Learned estimates of DFT results (not calculations).

We ran ML-DFT (r2SCAN) on a dilute Zn solute in Nb (space group Im-3m) and found that its heat of solution from its element is -0.06 eV.
When Ca2La2Pt15 (space group R-3m, No. 166) is calculated with ML-DFT (r2SCAN), the predicted band gap is 0.00 eV.
We ran ML-r2SCAN+rVV10 with HSE06 band edges on the lithium niobate-type lithium niobate (11−20)–nickel monoaluminide (110) interface and found that its electron barrier is 0.75 eV.
We ran ML-DFT (r2SCAN) on RuTe2 (space group Pnnm) and found that its electronic permittivity by r2SCAN is 17.4.
We ran ML-r2SCAN+rVV10 with HSE06 band edges on a film of rhombohedral NaInSe2(10-11) on hexagonal molybdenum diselenide (0001) and found that its valence offset (film less substrate) is -0.38 eV.
We ran ML-r2SCAN+rVV10 on ordered CdTe0.25Se0.75 (space group R3m, No. 160) and found that its shear modulus is 14.0 GPa.
When orthorhombic bismuth metasilicate (110) covered by hexagonal tantalum diboride (10-11) is calculated with ML-r2SCAN+rVV10 with HSE06 band edges (remark: this method failed a lab check), the electron barrier is 1.05 eV.
We ran ML-DFT (r2SCAN) on Ba6Zn3Cr5N9 (space group R-3, No. 148) and found that its formation energy is -0.71 eV per atom.
When Sc3TaNb12Zn9In3 (space group P42/nnm) is calculated with ML-DFT (r2SCAN), the plasma frequency is 2.88 eV.
When amorphous hafnium oxide with a largely disordered Y3Mo overlayer, interfacial oxygen 7 nm⁻² is calculated with ML-DFT (r2SCAN) (remark: a learned potential made the glass), the unrelaxed work of separation is 3.63 J/m².
We ran ML-r2SCAN+rVV10 on gallium selenide monolayer contacted by nickel ditelluride and found that its unrelaxed work of separation is 0.26 J/m².
When the neutral point defect V_Te in Al5As3Te3 (space group Cm, No. 8) (under tellurium-rich conditions) is calculated with ML-r2SCAN+rVV10, the formation energy is 2.49 eV.